Surrogate-model predictions

When Ge on the Si sublattice in the first coordination shell of Cu substituting for C in 4H-SiC is calculated with ML-HSE06 (remark: shallow levels aren't counted), the ε(0/-1) referenced to the valence band edge is 1.36 eV. We ran ML-estimated HSE06 on C on the Ga site paired with interstitial F in wurtzite GaN and found that its binding energy evaluated at the conduction band's bottom is 1.48 eV. When vacancy-mediated W diffusion in In2O3 (Ia-3) (bixbyite, on In's site, paired with a vacancy of In, charge 0) is calculated with surrogate r2SCAN, the migration enthalpy is 3.3 eV. We ran ML-predicted HSE06 on one Be atom in an interstitial position adjacent to substitutional Mn on the Al site in theta-Al2O3 and found that its binding energy (positive if they attract) (between neutral defects) is 2.48 eV. When C in place of one Al atom paired with Mn on the Al site in wurtzite AlN (P63mc) is calculated with surrogate HSE06, the binding energy (positive if they attract) (C_Al(+1) + Mn_Al(-1) → C_Al–Mn_Al(0)) is 0.97 eV. When Na replacing a Zn atom next to Nb substituting for Zn in wurtzite ZnO is calculated with surrogate HSE06, the binding energy (positive if they attract) (Na_Zn(-1) + Nb_Zn(+1) → Na_Zn–Nb_Zn(0)) is 0.58 eV. When a complex of Se on the Si site and an extra, interstitial H atom in c-Si is calculated with surrogate HSE06, the charge-conserving binding energy for Se_Si(+1) + H_i(-1) → Se_Si–H_i(0) is 1.42 eV. When an extra Ni atom between lattice sites next to F on the O sublattice in quartz-type GeO2 is calculated with ML-HSE06, the neutral-state association energy is 0.86 eV. When Al on Hf's site next to K on Hf's site in m-HfO2 is calculated with ML-predicted HSE06, the binding energy of the neutral pair is 2.33 eV. We ran ML-predicted HSE06 on migration of interstitial Ni in InP (F-43m) (zinc-blende, charge 0) and found that its diffusion barrier is 0.73 eV. We ran surrogate HSE06 on interstitial Mn diffusion in Cu2O (Pn-3m) (cuprite, charge 0) and found that its activation energy for migration is 0.55 eV. We ran estimated HSE06 on the Li interstitial in the first coordination shell of a single Mg atom replacing C in diamond and found that its binding energy (positive if they attract) (Mg_C(0) + Li_i(+1) → Mg_C–Li_i(+1)) is 2.72 eV.